These notes report only estimates from a machine-learned model of what the named methods would give, not calculations or measurements. Some random noise has been added.

System: a defect pair in germanium with one C atom in place of a host Ge atom next to interstitial H (remark: all defects neutral); functional: estimated HSE06; defect-pair binding energy: 1.3 eV.
For reference, the estimated r2SCAN segregation energy (dopant energy at the best interface site minus that inside the semiconductor) for the TaB2/Si(110) interface with the Ga_Si substitutional defect (remark: an idealized interface) is -1.1 eV.
The predicted work of adhesion (energy per area to part the interface into relaxed surfaces, leaving the impurity where the energy is lower) for Bi(0001)/NiGe(011) (MnP structure) with 3/4 ML of O between film and substrate (remark: this method has passed no lab check, and failed one on pairs that react), using estimated r2SCAN+rVV10, is 1.20 J/m2.
Evaluating the relaxed work of separation for Cu(001) deposited over 5.8e14 atoms/cm² of S on W5Si3-type W5Si3(101) (remark: not checked against measurements) with estimated r2SCAN gives 0.8 J/m2.
Estimated r2SCAN | Ru(0001) deposited over 4.9e14 atoms/cm² of N on andalusite-type Al2SiO5(001) (remark: not checked against measurements) | separation energy per unit area (after relaxation, impurity kept on the side that minimizes the energy) | 0.6 J/m²
In the estimated r2SCAN description of α-cristobalite-type SiO2(101) covered first with a sheet density of 6.1e14 N atoms per cm² and then with Pd(111) (remark: not checked against measurements), the relaxed adhesion energy (work per area to split the interface, minimized over which surface keeps the impurity) is about 0.09 J/m².
In the case of a single F interstitial at the junction of Hf2Si and Ge(001) (remark: an idealized interface), the best-site segregation energy (interface minus semiconductor interior) from estimated r2SCAN is about -2.2 eV.
